Approximate values from a learned model for materials that may not exist.

Calculations on MgBe4Al4Ir8 [P-4m2] with ML-DFT-r2SCAN yield a λ at the reflectance dip of 566 nm.

Calculations on TaTi₂Sc [P4/mmm] with ML-DFT-r2SCAN yield a λ at the reflectance dip of 486 nm.